ML estimates (not simulated directly)

We ran ML-r2SCAN on Al2MgEr2 (space group P4/mbm) and found that its resistivity at 300 K is 40.6 μΩ cm.

When GaSrSb (space group P6_3/mmc) is calculated with ML-PBEsol, the resistivity at 300 K is 61 μΩ cm.

We ran ML-r2SCAN on Au2Ag8YK (space group Pmmm) and found that its resistivity at 300 K is 11.8 μΩ cm.

We ran ML-r2SCAN on Hf5Ni6B2Pb2 (space group P6_3/mmc) and found that its resistivity at 300 K is 74 μΩ cm.

We ran ML-PBEsol with spin–orbit coupling on GaRu4Y5 (space group P4/mmm) and found that its resistivity at 300 K is 13.2 μΩ cm.

We ran ML-r2SCAN on ScMn13 (space group Fm-3c) and found that its resistivity at 300 K is 118 μΩ cm.

When Cu3Nd3SiSbSe6 (space group P4/mmm) is calculated with ML-r2SCAN, the resistivity at 300 K is 44.7 μΩ cm.

We ran ML-r2SCAN on TaZnIrS2 (space group R3m) and found that its resistivity at 300 K is 67 μΩ cm.

When Tb4C2N (space group C2/m) is calculated with ML-PBEsol, the resistivity at 300 K is 72 μΩ cm.

We ran ML-r2SCAN on SrCaAg4 (space group Imm2) and found that its resistivity at 300 K is 11.2 μΩ cm.

We ran ML-PBEsol with spin–orbit coupling on Rh2YGe2 (space group I4/mmm) and found that its resistivity at 300 K is 24.8 μΩ cm.

When WLaSr2N4 (space group Pmn2_1) is calculated with ML-r2SCAN, the resistivity at 300 K is 87 μΩ cm.